# Predictions of a model fitted to DFT for known or invented materials (not calculations)

[ML-r2SCAN meta-GGA] Al3TaTi6 (space group P2_1/m, #11): average speed of sound = 3.7 km s⁻¹
[ML-r2SCAN meta-GGA] Cu3Ag2PRu2S6O6 (space group Cmmm, #65): average speed of sound = 2.7 km s⁻¹